Rough figures, taken from calculations and perturbed at random.

The short answer is that the approximate r2SCAN activation energy of diffusion for Cu migration by the vacancy mechanism in Ag (Fm-3m, fcc, on Ag's site, paired with a vacancy of Ag) is about 1.57 eV.
Approximate HSE06 + SOC predicts the segregation energy from the bulk for Sb_Si at the a-Co<sub>0.50</sub>Si<sub>0.50</sub>/Si contact (sample 2, plane 1, site 3, neighbours: 4 Co, 2 Si) to be -1.2 eV.
As for InAs0.375P0.625/In0.375Ga0.625As0.9375P0.0625 on InP(001), the electron barrier from the first layer into the second with approximate HSE06 + SOC comes out at about -0.3 eV.
Using approximate r2SCAN, we find that the solute-vacancy binding energy (positive if they attract) for vacancy-assisted diffusion of substitutional tin on ruthenium sites in elemental ruthenium (P6<sub>3</sub>/mmc, hcp) is 0.63 eV.
For a Σ27(115) cobalt grain boundary with oxygen occupying interstice 1, approximate LDA (VASP, mesh ang: 32) gives the segregation energy per defect as -0.5 eV.
Our approximate r²SCAN+rVV10 with HSE06 band edges estimate of the conduction offset (film less substrate) for Amm2 BaTiO3(010) on Cmcm Al2TiO5(010) is about -0.77 eV.
Property: segregation energy (from the interior of GaAs); system: Al substituting for Ga or In at the In<sub>0.25</sub>Ga<sub>0.75</sub>As/GaAs(001) interface (1.56×10¹⁴ atoms/cm²); approximate HSE06 value: -0.09 eV.
Result for a complex of a substitutional boron impurity at the silicon site and a substitutional boron impurity at the silicon site in alpha-quartz silicon(IV) oxide, approximate HSE06 level, transition level below conduction band (-1/-2): about 3.35 eV.
Based on approximate r2SCAN, the binding energy (positive if they attract) (Te_Si(0) + v_Si(-2) → Te_Si–v_Si(-2)) for a complex of a tellurium substitutional and the vacancy in diamond cubic elemental silicon (remark: the host may rearrange around v_Si(-2)) is estimated at 2.42 eV.
Going by approximate r²SCAN+rVV10 with HSE06 band edges, the valence offset (film less substrate) for the La<sub>4</sub>O<sub>4</sub>Se<sub>3</sub>(100)/CsO(011) interface should be -0.5 eV.
The short answer is that the approximate r²SCAN+rVV10 with HSE06 band edges hole barrier from the lower sheet into the upper for an InSe/MoSi<sub>2</sub>N<sub>4</sub> van der Waals heterostructure (remark: this method failed a lab check: barrier for holes) is about 0.48 eV.
The approximate r2SCAN number for the unrelaxed work of separation of a-ZrO<sub>2</sub> covered by crystalline TiW, with 4.5 O/nm² at the interface (remark: a learned potential made the glass) is about 3.93 J/m².
Going by approximate r²SCAN+rVV10 with HSE06 band edges, the hole barrier from the lower sheet into the upper for ZrSSe on PdSe2 (remark: this method failed a lab check: barrier for holes) should be about 0.76 eV.
With approximate HSE06, the binding energy (positive if they attract) (between neutral defects) for Te on Si's site next to interstitial N in diamond cubic Si (Fd-3m) is 1.74 eV.
If approximate PBE0 is used for a complex of a substitutional zirconium impurity at the lanthanum site and a missing oxygen atom in hexagonal lanthanum sesquioxide, the resulting metastable transition level above valence band (0/-1) is 5.1 eV.
Within the approximate r²SCAN+rVV10 with HSE06 band edges approximation, the hole barrier from the lower sheet into the upper for SbI3 on In2Se3-tet (remark: this method failed a lab check: barrier for holes) takes the value about 1.2 eV.
The vacancy formation energy obtained with approximate r2SCAN for vacancy-assisted diffusion of substitutional molybdenum on tantalum sites in elemental tantalum (Im-3m, bcc) is about 3.5 eV.
